Neural-network predictions:

Within ML-r2SCAN+rVV10, the (001) surface of Cs2Na5AgAs12 (space group C2) is found to have an ionization potential of 3.1 eV.

The (101) facet of Bi1 F6 K1 Tl1 (space group Pmmm) was studied in ML-DFT (r2SCAN), where its ionization potential equals 6.8 eV.